Surrogate-model predictions

We ran ML-HSE on a Ni_i-Ca_Al pair in α-Al2O3 (remark: shallow levels aren't counted) and found that its (-1/-2) CTL above the VBM is 8.09 eV.